Values estimated by a neural network for known or invented materials:

Compound	Space group	Case	Functional	Remark	Result
AgScTe2	P3m1	-	ML-r2SCAN meta-GGA	-	r2SCAN-BTE orientationally averaged lattice thermal conductivity at 300 K in the isotopically pure limit 0.9 W m⁻¹ K⁻¹
GeKN	P63mc	-	ML-r2SCAN meta-GGA	-	r2SCAN electronic dielectric constant 6.1
BaHf0.5Ge0.5O3/SrZrO3, pseudomorphic on SrTiO3(001)	-	-	an ML model of a dielectric-dependent hybrid + spin-orbit coupling	this method failed a lab check	electron barrier from BaHf0.5Ge0.5O3 into SrZrO3 -0.7 eV
Ag2Ca8O9	R-3m	-	an ML model of an optimally tuned hybrid	-	predicted electronic band gap 4.2 eV
Mg2O7V2	P21/c	Ge-on-Mg substitution (Ge(Mg))	ML-r2SCAN with HSE06 band edges	further charges may be stable	trap level E_t − E_v (+1/0) 3.4 eV
Cu6Ge2La	Immm	-	ML-r2SCAN meta-GGA	-	incompressibility 114 GPa
Ti	P63/mmc	silicon dissolved at low concentration	ML-r2SCAN meta-GGA	-	impurity solution energy relative to its pure element -1.4 eV
Ni(001) in contact with TiO2-terminated SrTiO3(001)	-	-	ML-r2SCAN+rVV10	this method failed a lab check	separation work 1.9 J/m²